Surrogate-model predictions

ML-estimated r2SCAN+rVV10 predicts that orthorhombic FeSe2(010) grown on perovskite LaLuO3(001) has a work of separation of 0.79 J/m2.
ML-estimated r2SCAN+rVV10 gives P42/mnm SnO2(100) on P42/mnm TiO2(101) a work of separation of 2.11 J/m2.
ML-estimated r2SCAN+rVV10 predicts that the Pb(111)/CaCO3(10−14) interface (remark: this method failed a lab check: a work of adhesion's change between two substrates) has a work of separation of 0.35 J/m2.
ML-estimated r2SCAN+rVV10 gives P42/mnm MgF2(100) on Fm-3m RbCl(100) a work of separation of 0.37 J/m2.
ML-estimated r2SCAN+rVV10 gives pyrite-type PdSb2(100) grown on cubic CoSi2(111) a work of separation of 1.49 J/m2.
ML-estimated r2SCAN+rVV10 gives TiAl(101) on Zr-ended Zr2SnC(0001) (211 MAX structure) (remark: this method has passed no lab check, and failed one on pairs that react) a work of separation of 3.63 J/m2.
ML-estimated r2SCAN+rVV10 gives tetragonal Si3Ge(110) [diamond structure (100)] grown on cubic YN(100) a work of separation of 1.87 J/m2.
ML-estimated r2SCAN+rVV10 predicts that hexagonal BaAg5(10-10) grown on cubic ZrC(100) has a work of separation of 1.45 J/m2.